Neural-network predictions for materials that may not exist (not calculations)

ML-r2SCAN meta-GGA run on K7Ni6F19 (P21/c, no. 14) finished: effective mass of a hole (m*_h) = 28.4 mₑ
ML-r2SCAN+rVV10 run on RbHThTe3 (P-1, no. 2) finished: effective mass of a hole (m*_h) = 1.34 mₑ
ML-r2SCAN+rVV10 run on Ge3VS8F48 (P-1) finished: effective mass of a hole (m*_h) = 48 mₑ
ML-r2SCAN+rVV10 run on K2Nb2CdAs2I2F22 (P-1, no. 2) finished: effective mass of a hole (m*_h) = 24.4 mₑ
ML-r2SCAN+U run on KFe3(PO4)3 (C2/c, no. 15) finished: effective mass of a hole (m*_h) = 20.5 mₑ
ML-r2SCAN meta-GGA run on Cr2Cd5Ga6TeO19 (P-1, no. 2) finished: effective mass of a hole (m*_h) = 12.9 mₑ
ML-r2SCAN meta-GGA run on Li8HfTiCuAgSe9 (Pmn21, no. 31) finished: effective mass of a hole (m*_h) = 3.5 mₑ
ML-r2SCAN+rVV10 run on CsK4Br5 (Cm) finished: effective mass of a hole (m*_h) = 3.7 mₑ
ML-r2SCAN meta-GGA run on Nd2Pt2O4(SeO3)4·H2O (C2/c, no. 15) finished: effective mass of a hole (m*_h) = 7.8 mₑ
ML-r2SCAN meta-GGA run on Li2Ba2Ge7(As4O13)2(As2O7)2 (P-1, no. 2) finished: effective mass of a hole (m*_h) = 7.8 mₑ
ML-r2SCAN meta-GGA run on K5AgF6 (C2/m, no. 12) finished: effective mass of a hole (m*_h) = 36 mₑ
ML-r2SCAN meta-GGA run on KZnGaAl2P4 (P3m1) finished: effective mass of a hole (m*_h) = 0.73 mₑ
ML-r2SCAN meta-GGA run on Cu3PS3 (R3c, no. 161) finished: effective mass of a hole (m*_h) = 0.75 mₑ
ML-r2SCAN meta-GGA run on NaPr3Ge4O13 (P-1, no. 2) finished: effective mass of a hole (m*_h) = 11.8 mₑ
ML-r2SCAN meta-GGA run on Li2TeH4SN2O6 (Cm, no. 8) finished: effective mass of a hole (m*_h) = 5.3 mₑ
ML-r2SCAN meta-GGA run on Zn9In2Mo3N14 (I-42m, no. 121) finished: effective mass of a hole (m*_h) = 1.46 mₑ
ML-r2SCAN meta-GGA run on Ba3CdPtO6 (P2/c, no. 13) finished: effective mass of a hole (m*_h) = 3.12 mₑ
ML-r2SCAN+U run on MoSiP3O11 (R-3c, no. 167) finished: effective mass of a hole (m*_h) = 16.0 mₑ
ML-r2SCAN meta-GGA run on Ac2TiO5 (Cmcm, no. 63) finished: effective mass of a hole (m*_h) = 1.88 mₑ
ML-r2SCAN meta-GGA run on MgAlH5 (P212121, no. 19) finished: effective mass of a hole (m*_h) = 1.26 mₑ
ML-r2SCAN+U run on Mo2O(PO4)2 (Pnma, no. 62) finished: effective mass of a hole (m*_h) = 3.6 mₑ
ML-r2SCAN+rVV10 run on CsK2OF (P4/mmm, no. 123) finished: effective mass of a hole (m*_h) = 1.47 mₑ
ML-r2SCAN meta-GGA run on NaLiP2H4O8 (C2/m, no. 12) finished: effective mass of a hole (m*_h) = 12.3 mₑ
ML-r2SCAN+rVV10 run on NaBaScBr6 (P-31c, no. 163) finished: effective mass of a hole (m*_h) = 4.7 mₑ